| Compound | Symmetry | Method | Magnitude of the conduction-band spin splitting [meV] |
|---|---|---|---|
| Cs4NaAg2Sb3As | R-3m | ML-r²SCAN+SOC | 0 |
| AuTl4Cl3 | Cmmm | ML-r²SCAN+SOC | 0 |